Approximate values from a learned model for possibly hypothetical materials (not simulated directly):

Compound, Space group, Theory, Remark, Result
Tl5OF5, "C2/m, monoclinic", ML-DFT-r2SCAN, -, modulus of rigidity 9.7 GPa
Rh2Sn on SiGe(001), -, ML-r2SCAN with HSE06 band edges, this method failed a lab check, n-SBH 0.78 eV